Estimates, from a fitted model

# ML-estimated longitudinal sound velocity [km/s]; ML-estimated bulk modulus K [GPa]
HfRhSb is 4.60 150
ZrCoAs is 5.9 170
Zr₁.₁₂Ir₀.₄₉Co₀.₄₉Sb₀.₉ [#216] is 5.0 150
Cu₂.₉Ag₀.₁SbSe₄ is 3.92 62
CaRu₂ [#227] is 5.1 150
Eu₂ZnN₂ is 4.50 90
BaMn₁.₇₇Fe₀.₂₃As₂ is 3.98 48
Be₂Ag₃Br₃Cl₄ is 2.64 19
CsKS is 3.01 19
Ca₃MoN₄ is 6.1 80
W₀.₅Co₀.₅C [#187] is 6.7 320
Zn₂.₉₉Y₀.₀₁As₁.₅P₀.₅ is 4.44 67
K₀.₉₅Cs₀.₀₅I [#225] is 2.51 12
GeMoBrO₅ is 4.20 38
Mg3Co2(SiO4)3 is 8.5 170
Ti₂CSe is 7.1 170